Update: Hf₆C₅ ML-estimated formation enthalpy per atom is -1.1 eV/atom. Update: BaYAlO₄ ML-estimated static dielectric constant is 16. Update: Ba2CoNbO6 ML-estimated bandgap is 2.19 electronvolts. Update: KCB₅O₁₁F ML-estimated atomic volume Ω is 11.9 Å^3. Update: Ca6ZrFeBrN6 ML-estimated direct band gap is 1.28 eV. Update: SrMgPd₃O₈ (#166) ML-estimated bandgap is 1.97 electronvolts. Update: CuFe₆Ge₄ ML-estimated Debye temperature is 302 K. Update: SbHfS3 ML-estimated total thermal conductivity is 1.16 W/m·K.